Machine-learning estimates, not calculations

formula  theory  remark  result
orthorhombic Ti6Ge5(010)/rhombohedral RbHoO2(10-14)  surrogate r2SCAN+rVV10  this method failed a lab check: work of separation  work per unit area to separate the interface into two free surfaces 1.3 J/m²
cubic ZrO2(110)/half-Heusler LiAlSi(110)  surrogate r2SCAN+rVV10  -  work per unit area to separate the interface into two free surfaces 1.4 J/m²
trigonal Sb2Te(0001)/trigonal MgBe2N2(0001)  surrogate r2SCAN+rVV10  this method failed a lab check: work of separation  work per unit area to separate the interface into two free surfaces 0.3 J/m²
tetragonal Cr5B3(001)/hexagonal ZrB2(11-20)  surrogate r2SCAN+rVV10  -  work per unit area to separate the interface into two free surfaces 5.1 J/m²
orthorhombic Rb2S3(100)/orthorhombic YF3(010)  surrogate r2SCAN+rVV10  -  work per unit area to separate the interface into two free surfaces 0.5 J/m²
Fe(110)/CaZrO3(001)  surrogate r2SCAN+rVV10  this method failed a lab check: a work of adhesion's change between two substrates  reversible work per unit area to separate the interface into two free surfaces 1.7 J/m²
orthorhombic ScGe2(010)/orthorhombic Pd7Se4(010)  surrogate r2SCAN+rVV10  -  work per unit area to separate the interface into two free surfaces 2.8 J/m²
cubic LaPb3(100)/cubic RhSi(110)  surrogate r2SCAN+rVV10  -  work per unit area to separate the interface into two free surfaces 2.1 J/m²
P63/mcm Nb5N6(10-10) on Pm-3m LiTl(100)  surrogate r2SCAN+rVV10  -  work per unit area to separate the interface into two free surfaces 2.4 J/m²
cubic HgF2(100)/trigonal AgScSe2(10-12)  surrogate r2SCAN+rVV10  -  work per unit area to separate the interface into two free surfaces 1.4 J/m²
TiAl(101)/TiSi(001)  surrogate r2SCAN+rVV10  this method has passed no lab check, and failed one on pairs that react  reversible work per unit area to separate the interface into two free surfaces 3 J/m²
trigonal Ta2C(0001)/cubic LuPd(111)  surrogate r2SCAN+rVV10  -  work per unit area to separate the interface into two free surfaces 3.5 J/m²